Surrogate-model predictions

Compound  Case  Functional  Remark  Location of ε(+1/0) above the valence band edge [eV]
cuprite (Cu2O)  complex of a vacant Cu site and a F_i interstitial  ML-HSE06  shallow levels aren't counted  0.01